{"formula": "Sr3Ti2RuO9", "sg": "P-3m1", "xc": "ML-r2SCAN", "enthalpy of formation [eV per atom]": -2.98}
{"formula": "As2 Ba2 O8 Pt1(0 0 1) surface", "sg": "C2/m, monoclinic", "xc": "ML-r²SCAN+rVV10", "valence band maximum below the vacuum level [eV]": 5.17}
{"formula": "I5 Rb2 Tl3", "sg": "C2/m, monoclinic", "xc": "ML-r²SCAN+rVV10", "valence-band hole effective mass [m0]": 1.50}
{"formula": "lithium niobate-type LiTaO3(10−10) with a Nb(110) overlayer", "xc": "ML-r²SCAN+rVV10", "remark": "this method failed a lab check", "interfacial work of separation [J/m²]": 1.99}